* ZnCl2·2H2O (C2/m): ML-HSE06 predicted VBM–CBM gap 5.97 eV
* boron phosphide (R3m): ML-DD-r²SCANH predicted VBM–CBM gap 1.97 eV
* Cs2K2LiMg2InSn4 (C2/m): ML-HSE06 predicted VBM–CBM gap 0.47 eV
* Ca4Gd3Sn2B12Mo3 (P6_3): ML-HSE06 predicted VBM–CBM gap 0.00 eV
* K3Mg2SbO6 (C2/m): ML-evGW0 predicted VBM–CBM gap 6.34 eV
* calcium aluminum ruthenium oxide (Ca8Al15RuO32) (R-3m): ML-HSE06 predicted VBM–CBM gap 2.61 eV
* sodium copper selenide (Na3CuSe2) (Pnma): ML-HSE06 predicted VBM–CBM gap 1.96 eV
* SrCd2O3 (Pnma): ML-DD-r²SCANH with spin-orbit coupling predicted VBM–CBM gap 2.56 eV
* GaW4Se4S4 (F-43m): ML-HSE06 predicted VBM–CBM gap 0.78 eV
* Li4FeRhO6 (C2): ML-HSE06 predicted VBM–CBM gap 0.96 eV
* barium tantalum telluride (Ba3Ta2Te8) (I4_1/a): ML-HSE06 predicted VBM–CBM gap 0.97 eV
* monoclinic neodymium niobate: ML-PBE0 (remark: 4f levels left out) predicted VBM–CBM gap 6.16 eV